Q: What does ML-r2SCAN with HSE06's shift give for melt-quenched amorphous Hf₀.₇₅Al₀.₂₅O₁.₇₃₈N₀.₀₉₁ (remark: a learned potential made the glass; this method failed a lab check)?
A: The predicted Tauc gap is 4.82 eV.

Q: What does ML-r2SCAN with HSE06's shift give for melt-quenched amorphous Al₀.₈₃Hf₀.₁₇O₁.₁₃₃N₀.₃₀₁ (remark: a learned potential made the glass; this method failed a lab check)?
A: The predicted Tauc gap is 4.70 eV.